Q: What does ML-RPBE give for the (201̄) facet of Mn₅V₅Ga₂ [Cm, #8]?
A: The RPBE ΔE_ads(*H) is -0.73 eV.

Q: What does ML-r²SCAN+rVV10 with HSE06 band edges give for K(110) on BeO(11−20) (wurtzite structure)?
A: The Φ_Bn is 3.15 eV.

Task: estimate the ML-HSE06 result for Cs16Mn3Bi6Te2Se18 [P321].
Answer: electronic dielectric constant 4.73

Task: estimate the ML-r²SCAN+rVV10 result for Ba3NbP3O [Pnma] (remark: without LO-TO splitting).
Answer: top zone-centre optical mode 672 cm^-1

Q: What does ML-r²SCAN+rVV10 give for Li₆LaAs₃ [R3̄m, #166]?
A: The isotope-pure κ_ph at T = 300 K, averaged over directions (BTE, r2SCAN) is 2.24 W/m-K.

Q: What does ML-r²SCAN+rVV10 give for a neutral Te vacancy in AgHgTaTe4 [I222] (Te-rich)?
A: The defect formation enthalpy ΔH_f is 1.77 eV.

Task: estimate the ML-HSE06 result for C₁₁H₁₈O₄ [P2₁, #4].
Answer: predicted band gap E_g 6.28 eV

Task: estimate the ML-r²SCAN+rVV10 result for CuZn₂AlS₄ [I4̄2m, #121].
Answer: electron effective mass m* 0.239 m_e

Q: What does ML-r2SCAN give for K3SeO3(NLi2) [C2/c]?
A: The electronic dielectric constant is 2.78.

Task: estimate the ML-r²SCAN+U result for Li3MgMnAl3O8 [R-3m].
Answer: effective mass (holes) 7.6 m_e

Task: estimate the ML-r2SCAN result for a neutral Mg vacancy in MgZrAgZn [F-43m] (Mg-rich).
Answer: defect formation enthalpy ΔH_f 1.18 eV

Q: What does an ML model of a dielectric-dependent hybrid + spin-orbit coupling give for LaScO3/LaIn0.5Lu0.5O3 on LaAl0.75Ga0.25O3(001) (remark: this method failed a lab check)?
A: The conduction-band edge of LaIn₀.₅Lu₀.₅O₃ above that of LaScO₃ is 0.15 eV.

Task: estimate the ML-r²SCAN with HSE06 band edges result for Zr_Er in xenotime erbium phosphate (remark: further charges may be stable; 4f levels left out).
Answer: (-/0) CTL above the VBM 7.61 eV

Task: estimate the ML-r²SCAN+rVV10 with HSE06 band edges result for the CuAu(101)/K2NiF4-structured Sr₂TiO₄(001) interface.
Answer: Φ_Bn 1.23 eV

Task: estimate the ML-r2SCAN result for Pt₄Ga₃Ge [Im3̄m, #229].
Answer: predicted band gap E_g 0.00 eV

Q: What does ML-HSE06 give for the (110) facet of Al₂SbP [I4̄2d, #122] (from the bulk band edges)?
A: The E_vac − E_VBM is 5.60 eV.